Predictions of a model fitted to DFT for possibly hypothetical materials.

When the PbSnO3/LaAl0.75In0.25O3 heterojunction on BaHf0.25Ti0.75O3(001) is calculated with an ML model of a dielectric-dependent hybrid+SOC (remark: this method failed a lab check), the hole barrier from the first layer into the second is 0.50 eV.
We ran ML-hybrid DFT (HSE06) on a substitutional Mg impurity at the In site (Mg_In) in InO4P [Cmcm, No. 63] (remark: further charges may be stable) and found that its transition level above valence band (0/-1) is 0.66 eV.
We ran ML-r2SCAN+rVV10 on Os(0001)/SnO2(100) (remark: this method failed a lab check) and found that its work of separation is 2.21 J/m².
We ran ML-r2SCAN+rVV10 on CaO3Sr2 (110) [C2/m, No. 12] and found that its surface energy is 1.24 J/m2.